An O monovacancy (VO) in Sr$_2$Ca$_4$GePb$_2$O$_{12}$ (Cmce) (at the allowed chemical potentials that minimize its formation energy) was studied in ML-r²SCAN with HSE06 band edges (remark: further charges may be stable), where its defect formation enthalpy with the Fermi energy at midgap equals 0.8 eV.
Within ML-r²SCAN with HSE06 band edges, H in an interstitial position (H$_{\mathrm{i}}$) in InF$_3$ (R-3c) (at the allowed chemical potentials that minimize its formation energy) (remark: further charges may be stable) is found to have a defect formation enthalpy with the Fermi energy at midgap of -0.5 eV.
Within ML-r²SCAN+rVV10 with HSE06 band edges, N replacing S (NS) in BaMoS$_4$ (I4$_1$/a) (at the allowed chemical potentials that minimize its formation energy) (remark: further charges may be stable) is found to have a defect formation enthalpy with the Fermi energy at midgap of 2.8 eV.
Within ML-r²SCAN with HSE06 band edges, antisite Ag on the As sublattice (AgAs) in Ag$_6$As$_4$S$_9$ (P1) (at the allowed chemical potentials that minimize its formation energy) (remark: further charges may be stable) is found to have a defect formation enthalpy with the Fermi energy at midgap of 0.4 eV.
Within an ML model of the study of a defect (r²SCAN, against HSE06's band edges), Sb replacing O (SbO) in Ga$_2$O$_3$ (C2/m) (remark: further charges may be stable) is found to have a defect formation energy E$_f$ (E$_F$ at midgap, most favorable chemical potentials) of 3.3 eV.
Within an ML model of the study of a defect (r²SCAN, against HSE06's band edges), interstitial Cu in W2MoS6 (Cmcm) (remark: further charges may be stable) is found to have a defect formation energy E$_f$ (E$_F$ at midgap, most favorable chemical potentials) of 1.4 eV.
Within ML-r²SCAN with HSE06 band edges, O on P's site in RuSi4P4 (P1) (in the growth that favours it most) (remark: further charges may be stable) is found to have a defect formation enthalpy with the Fermi energy at midgap of 2.3 eV.
Within ML-r²SCAN with HSE06 band edges, H in an interstitial position (H$_{\mathrm{i}}$) in Ga$_7$AlO$_{12}$ (P-1) (at the allowed chemical potentials that minimize its formation energy) (remark: further charges may be stable) is found to have a defect formation enthalpy with the Fermi energy at midgap of 0.2 eV.
Within ML-r²SCAN+rVV10 with HSE06 band edges, antisite S on the Er sublattice (SEr) in KErS$_2$ (R-3m) (at the allowed chemical potentials that minimize its formation energy) (remark: further charges may be stable) is found to have a defect formation enthalpy with the Fermi energy at midgap of 2.6 eV.
Au replacing As (AuAs) in FeAs$_4$ (C222$_1$) (at the allowed chemical potentials that minimize its formation energy) was studied in ML-r²SCAN with HSE06 band edges (remark: further charges may be stable), where its defect formation enthalpy with the Fermi energy at midgap equals 1.6 eV.
Within an ML model of the study of a defect (r²SCAN, against HSE06's band edges, with one trapped carrier's self-interaction removed), Zn replacing Al (ZnAl) in AlIrO$_3$ (R-3) (remark: further charges may be stable) is found to have a defect formation energy E$_f$ (E$_F$ at midgap, most favorable chemical potentials) of -0.4 eV.
Within ML-r²SCAN with HSE06 band edges, a W monovacancy (VW) in Nd$_2$WO$_6$ (Pmn2$_1$) (at the allowed chemical potentials that minimize its formation energy) (remark: further charges may be stable) is found to have a defect formation enthalpy with the Fermi energy at midgap of 5.8 eV.
Within an ML model of the study of a defect (r²SCAN, against HSE06's band edges), Pd replacing Y (PdY) in Y$_3$BiO$_6$ (R-3) (remark: further charges may be stable) is found to have a defect formation energy E$_f$ (E$_F$ at midgap, most favorable chemical potentials) of -0.1 eV.
Cr replacing Y (CrY) in Y$_3$ScO$_6$ (Ia-3) was studied in an ML model of the study of a defect (r²SCAN, against HSE06's band edges) (remark: further charges may be stable), where its defect formation energy E$_f$ (E$_F$ at midgap, most favorable chemical potentials) equals 1.3 eV.
H_i in BeHgTe2 (P-42c) was studied in an ML model of the study of a defect (r²SCAN+rVV10, against HSE06's band edges) (remark: further charges may be stable), where its defect formation energy E$_f$ (E$_F$ at midgap, most favorable chemical potentials) equals 1.8 eV.
Within ML-r²SCAN+rVV10 with HSE06 band edges, Au replacing As (AuAs) in In$_2$AsP (R3m) (at the allowed chemical potentials that minimize its formation energy) (remark: further charges may be stable) is found to have a defect formation enthalpy with the Fermi energy at midgap of 1.7 eV.
Within ML-r²SCAN with HSE06 band edges, a Pr-for-Cu substitution in rhombohedral copper gallium oxide (R-3m) (optimal growth conditions for forming the defect) (remark: further charges may be stable) is found to have a defect formation enthalpy with the Fermi energy at midgap of 4.6 eV.
Within ML-r²SCAN with HSE06 band edges, antisite Zn on the Ca sublattice (ZnCa) in CaBe$_3$ZnNi$_3$S$_8$ (P2$_1$) (at the allowed chemical potentials that minimize its formation energy) (remark: further charges may be stable) is found to have a defect formation enthalpy with the Fermi energy at midgap of 0.8 eV.
Co in an interstitial position (Co$_{\mathrm{i}}$) in MgAl$_2$O$_4$ (Fd-3m) was studied in an ML model of the study of a defect (r²SCAN, against HSE06's band edges) (remark: further charges may be stable), where its defect formation energy E$_f$ (E$_F$ at midgap, most favorable chemical potentials) equals 4.6 eV.
Te replacing Sb (TeSb) in valentinite (Sb$_2$O$_3$) (at the allowed chemical potentials that minimize its formation energy) was studied in ML-r²SCAN with HSE06 band edges (remark: further charges may be stable), where its defect formation enthalpy with the Fermi energy at midgap equals 0.8 eV.
Within an ML model of the study of a defect (r²SCAN, against HSE06's band edges, with one trapped carrier's self-interaction removed), Al on Zn's site in Cs2CaZn2Te4 (Ibam) (remark: further charges may be stable) is found to have a defect formation energy E$_f$ (E$_F$ at midgap, most favorable chemical potentials) of 0.1 eV.
A vanadium monovacancy (v$_{\mathrm{V}}$) in Rb$_2$VO$_3$ (R3m) (at the allowed chemical potentials that minimize its formation energy) was studied in ML-r²SCAN with HSE06 band edges (remark: further charges may be stable), where its defect formation enthalpy with the Fermi energy at midgap equals 1.9 eV.
Within ML-r²SCAN with HSE06 band edges, antisite In on the Li sublattice (InLi) in Na$_2$LiMn$_9$In$_3$O$_{24}$ (C2/m) (at the allowed chemical potentials that minimize its formation energy) (remark: further charges may be stable) is found to have a defect formation enthalpy with the Fermi energy at midgap of -0.1 eV.
Within ML-r²SCAN with HSE06 band edges, Ni on Mg's site in MgBe2S3 (Cc) (in the growth that favours it most) (remark: further charges may be stable) is found to have a defect formation enthalpy with the Fermi energy at midgap of 0.2 eV.